Machine-learning estimates for known or invented materials (not calculations):

Crystal; Space group; Method; Maximum theoretical PV efficiency for a 0.5-micrometer-thick absorber (direct absorption only) [%]
C2H9AgN2O2; P2_1/c; ML-r2SCAN+rVV10 shifted to the HSE06 gap; 0
AlCrSe3; P2_1/m; ML-r2SCAN+rVV10 shifted to the HSE06 gap; 19
VSbF10; P-1; ML-r2SCAN+rVV10 shifted to the HSE06 gap; 0
SnTiS3; Pnma; ML-r2SCAN shifted to the HSE06 gap; 23
MgCr3O(AsO4)3; P21/m; ML-r2SCAN+U shifted to the HSE06 gap; 1
Ca4SnS5; I4/mmm; ML-r2SCAN shifted to the HSE06 gap; 30
K2Rb3Rh5Se5S5; P1; ML-r2SCAN shifted to the HSE06 gap; 25
YIn2ScO6; R3; ML-r2SCAN shifted to the HSE06 gap; 0